Approximate values from a learned model for known or invented materials

[ML-r2SCAN+U] Ba2Br2NiO10Te4 (P-1): T_MFA = 5 K
[ML-r2SCAN+U] FMoO4Rh (P-1): T_MFA = 31 K
[ML-r2SCAN meta-GGA] Ni3TeV (P2_1/m): T_MFA = 199 K
[ML-r2SCAN meta-GGA] CrPd2Pt3 (P-4m2): T_MFA = 649 K
[ML-r2SCAN meta-GGA] AgAu3Np4O16 (P2): T_MFA = 64 K
[ML-r2SCAN meta-GGA] Co4Mg3Pd2Sc4Zn (Amm2): T_MFA = 683 K
[ML-r2SCAN meta-GGA] Ba8O16RuV3 (I422): T_MFA = 91 K
[ML-r2SCAN+rVV10] Ca3Gd4K4MgS12 (Cmcm): T_MFA = 8 K